crystal & symmetry & method & result \\
\hline
CaSc₂Au₆ & P6/mmm & ML-r²SCAN & resistivity–mean free path product (ρλ) 13 ×10⁻¹⁶ Ω m² \\
YPd2Te4 & C2/m & ML-r2SCAN+rVV10 & elastic tensor component C11 82 GPa \\
R-3m Bi2Te2Se(0001) on I-42d CuGaSe2(101) & - & ML-r2SCAN+rVV10 with HSE06 band edges & electron barrier from CuGaSe₂ into Bi₂Te₂Se -1.2 eV \\
Ir₅AuZn₆ & Cmmm & ML-r²SCAN & visible light transmittance of a 10 nm film 28 % \\
Sr₇Ga₅ & C2/m & ML-r2SCAN+rVV10 & plasmonic figure of merit −ε′/ε″ at 633 nm 0.4 \\
Ga4TeGe2Se & I-42m & ML-optB86b-vdW & total magnetic moment per atom 0.00 μ_B/atom \\
SmTi₆Co₂Ge₅Au₃ & C2/m & ML-r²SCAN & elastic tensor component C66 74 GPa \\
SrZn11Ga & C2/m & ML-r²SCAN & absorptive part of the interband relative permittivity at 0.75 eV 74 \\
PbS₂F₁₀ & C2/c & ML-r2SCAN+rVV10 & ω_max 849 cm-1 \\
Hf₂Pd₉Mg & P2/m & ML-r²SCAN & resistivity–mean free path product (ρλ) 20 ×10⁻¹⁶ Ω m² \\
Gd₄Y₃Mg₃Mn₆Si₂Au₆ & Pm & ML-r²SCAN & square root of the mean-square Fermi velocity 2.3 ×10⁵ m/s \\
microcline (KAlSi₃O₈) & - & ML-HSE & birefringence Δn 0.01 \\
SiF₄ & P2₁/c & ML-r2SCAN + SOC & magnitude of the conduction-band spin splitting 0 meV \\
Ca3Bi11 & Immm & ML-r²SCAN & reflectivity (633 nm) 68 % \\
CaTi₂O₅ & C2/c & ML-r²SCAN & optical polarizability 13 Å³ per formula unit \\
Ag3Li2In & P-3m1 & ML-r²SCAN & total magnetic moment per atom 0.00 μ_B/atom \\